Formula & Space group & System & Method & Workfunction [eV] \\
\hline
BaCu & Pm-3m & (211) surface & ML-r2SCAN & 2.20 \\